# Predictions of a model fitted to DFT for known or invented materials

ML-DFT-r2SCAN run on Nb₃Mn₂W₃ (Immm) finished: estimated SOC-corrected band gap = 0.00 eV
ML-r2SCAN+rVV10 run on Rb4SnGeS6 (Cm) finished: estimated SOC-corrected band gap = 2.70 eV